Formula, Symmetry, Theory, Vacuum work function [eV]
(111)-oriented MgPd₆Si surface, P4/mmm, ML-r2SCAN meta-GGA, 4.52
(130)-oriented Hf₂N₃Tc surface, Immm, ML-r2SCAN meta-GGA, 3.12